ML-r²SCAN gives BaGa6Mg2 (No. 123) a bulk modulus of 48.0 GPa.
ML-r²SCAN predicts that Ca3Cu2Mg7 (No. 166) has a predicted band gap of 0.00 eV.
ML-r²SCAN+rVV10 with HSE06 band edges gives a film of NbAs (001) on Ta2O5 (100) (remark: this method failed a lab check) an electron barrier of 0.69 eV.
ML-HSE predicts that the (111) surface plane of potassium hexafluorotitanate (No. 225) (from the bulk band edges) has an ionization energy of 9.85 eV.
ML-r²SCAN+rVV10 gives the (001) surface plane of Ag2O7Se2 (No. 15) an ionization energy of 6.81 eV.
ML-r²SCAN predicts that a neutral Sr vacancy in Sr4Mg7As6 (Im-3m) (Sr-rich) has a formation energy of 0.95 eV.
ML-r²SCAN predicts that Au2PbSr2 (No. 43) has a predicted band gap of 0.00 eV.
ML-r²SCAN with HSE06 band edges predicts that a HfNi2Si2 contact to GaSb (001) (remark: this method failed a lab check) has an electron barrier of 0.48 eV.
ML-r²SCAN gives orthorhombic barium indate (temperature: 300) a mean lattice thermal conductivity with one isotope of each element at 300 K by the Boltzmann equation in r2SCAN of 2.68 W/(m K).
ML-r²SCAN predicts that ScNpO3 (Fm-3m) has a hole mass of 8.3 m_e.
ML-r²SCAN with hybrid band edges predicts that a-Al0.7Ga0.3O1.5/SiGe3 (remark: a learned potential made the glass; this method failed a lab check) has an electron barrier of 1.41 eV.
ML-r²SCAN predicts that AsF6Ga (No. 148) has an electronic permittivity by r2SCAN of 2.59.
ML-RPBE gives the (111) surface plane of BTiTl (No. 63) an adsorption energy of O by RPBE of -1.42 eV.
ML-r²SCAN predicts that the (100) surface plane of CdLiPS4 (No. 82) has an ionization energy of 6.54 eV.
ML-HSE predicts that AlAu2InS4 (No. 121) has a predicted band gap of 0.83 eV.
ML-r²SCAN+rVV10 gives MgNpSe4Tl2 (No. 10) a shear modulus of 23.1 GPa.
ML-DD-RSH-CAM gives a F substitutional on O in B4Ba2O11Sc2 (No. 15) (remark: further charges may be stable) a transition level above valence band (+1/0) of 6.11 eV.
ML-r²SCAN+rVV10 gives Ag6Br5Cl (No. 156) a mean electron effective mass of 0.28 m_e.
ML-HSE predicts that a Ni substitutional on Sn in tin(IV) fluoride (No. 139) (remark: further charges may be stable) has a transition level above valence band (0/-1) of 1.62 eV.
ML-r²SCAN gives AgC2GaO6 (No. 15) a hole mass of 10.1 m_e.
ML-r²SCAN gives a Ti2In5 contact to GaAs (001) an interface energy of 0.64 J/m².
ML-r²SCAN+rVV10 gives Al(111) on Si2N2O(010) (sinoite structure) (remark: this method failed a lab check) a work of separation of 1.92 J/m².
ML-r²SCAN+rVV10 gives R-3 CaSnO3(0001) on C2/c Y2MoO6(100) (remark: this method failed a lab check) a work of separation of 1.19 J/m².
ML-r²SCAN+D3 gives amorphous S19Ge25Te56 (remark: a learned potential made the glass) a formation energy of -0.02 eV/atom.
ML-r²SCAN+rVV10 predicts that hexagonal CdSe (10-10) covered by SrMg (100) (remark: this method failed a lab check) has a work of separation of 1.45 J/m².
ML-r²SCAN gives amorphous SiO2/HfO2 with an oxide layer of 50% Ba and 50% Ca (remark: a learned potential made the glass; this method failed a lab check; the HfO2 is largely crystalline) a threshold shift of -1.181 V.
ML-r²SCAN with HSE06's shift predicts that B17.2La14.8Bi8O60 glass (remark: a learned potential made the glass; this method failed a lab check) has a predicted Tauc gap of 4.11 eV.
ML-r²SCAN gives GaPd2Sr3 (No. 62) a plasma frequency of 2.06 eV.
ML-r²SCAN gives Al2FeN3 (Immm) a shear modulus of 184 GPa.
ML-r²SCAN+rVV10 with HSE06 band edges gives Cu (001) on a LaOBr (001) substrate an electron barrier of 1.31 eV.
ML-r²SCAN+rVV10 with HSE06 band edges predicts that a film of MgAg (100) on Ge2ON2 (110) (remark: this method failed a lab check) has an electron barrier of 0.91 eV.
ML-r²SCAN+rVV10 predicts that the (010) surface of LiScRh (Cmcm) has a work function of 2.85 eV.